Surrogate-model predictions

{"compound": "cubic Mg2Ge(111)/trigonal La2O2Se(0001) junction", "method": "ML-predicted r²SCAN+rVV10", "work of separation per unit area [J/m²]": 0.88}
{"compound": "orthorhombic Ca2SiO4(100)/K2NiF4-type Ba2ZrS4(001) junction", "method": "ML-predicted r²SCAN+rVV10", "work of separation per unit area [J/m²]": 0.91}
{"compound": "hexagonal Ho(0001)/rhombohedral Ga2O3(0001) junction", "method": "ML-predicted r²SCAN+rVV10", "remark": "this method failed a lab check: work of separation", "work of separation per unit area [J/m²]": 3.02}
{"compound": "tetragonal K2PtCl4(001)/λ-LaBO3(101) junction", "method": "ML-predicted r²SCAN+rVV10", "work of separation per unit area [J/m²]": 0.44}